According to ML-r²SCANh, Sr3Ge2O7 (I4/mmm) has a high-frequency dielectric constant ε_∞ of 3.74.
According to ML-DD-RSH-CAM, a H vacancy (VH) in MgH₂ (Pnma) (remark: further charges may be stable) has a donor level (0/1+) above E_v of 3.80 eV.
At the ML-DFT-r2SCAN level, Hg₄PbBi₃ (I4/mmm) shows an estimated electronic band gap of 0.00 eV.
According to ML-DFT-HSE06, ZnCuNi₃O₃ (Fm3̄m) has an estimated electronic band gap of 0.00 eV.
According to ML-DFT-r2SCAN, KBa2HfTaO7 (P4/mmm) has a hole effective mass m_p* of 2.28 mₑ.
At the ML-DFT-r2SCAN level, BaCa₃TaCu₃O₉ (Cm) (remark: without LO-TO splitting) shows a highest optical phonon frequency at Γ of 763 cm⁻¹.
According to ML-r²SCAN+D3, amorphous As16Ge8Si5Te71 (remark: a learned potential made the glass) has an estimated E_g excluding tail states of 1.00 eV.
According to ML-DFT-r2SCAN, Sn₆Zn₅Sb (Immm) has a shear modulus μ of 14.0 GPa.
At the ML-DFT-PBEsol level, Cr2GeC (P63/mmc) shows a bulk resistivity at room temperature of 48 uOhm cm.
According to ML-DFT-HSE06, the (110) surface of LiAgO (I4/mmm) (from the bulk band edges) has an ionization energy of 5.18 eV.
At the ML-r²SCAN+rVV10 level, the interface between copper (111) and vanadium nitride (110) (rock salt structure) (remark: this method failed a lab check) shows a reversible work per unit area to separate the interface into two free surfaces of 2.84 J/m².
According to ML-DFT-r2SCAN, In dissolved in Ta at 750 K has a segregation free energy at grain boundaries (ΔF_seg) of -0.35 eV.